Calculated results with some random noise added

approximate HSE06 predicts that N on the C site next to P at a C site in 4H-SiC has a charge-conserving binding energy for N_C(+1) + P_C(+1) + 2 e⁻ → N_C–P_C(0) of 0.8 eV. approximate HSE06 gives Au on Si's site next to interstitial Cr in silicon an energy gain upon Au_Si(0) + Cr_i(+1) → Au_Si–Cr_i(+1) of 0.79 eV.